Machine-learning estimates, not calculations

Compound & Theory & Remark & Work of separation [J/m²] \\
\hline
Pd(111)/Ta(111) interface & ML-estimated r²SCAN+rVV10 & - & 5.2 \\
Ta(110) on NaTaO3(010) (orthorhombic perovskite structure) & ML-estimated r²SCAN+rVV10 & this method failed a lab check: a work of adhesion's change between two substrates & 1.3 \\